ZrHf₂N₂ (space group Pnma, No. 62) by ML-r2SCAN → interband ε2 (1 eV) 32
MnW₄Si₂ (space group P2₁, No. 4) by ML-r2SCAN → interband ε2 (1 eV) 48
Lu₂Sb₂Si₃ (space group Cmcm, No. 63) by ML-r2SCAN → interband ε2 (1 eV) 35
Hf₂Ti₂Si₅Mo₁₀Pd₂ (space group P1, No. 1) by ML-r2SCAN → interband ε2 (1 eV) 46
BiInTi₃ (space group P4/nmm, No. 129) by ML-r²SCAN+rVV10 → interband ε2 (1 eV) 31
PtCa₂SrBa (space group Pnnn, No. 48) by ML-r2SCAN → interband ε2 (1 eV) 26
LaIn₃Ga₁₃Si₄Pt₂ (space group R-3m, No. 166) by ML-r2SCAN → interband ε2 (1 eV) 55
Al₃Au₃Y (space group P2₁/m, No. 11) by ML-r2SCAN → interband ε2 (1 eV) 37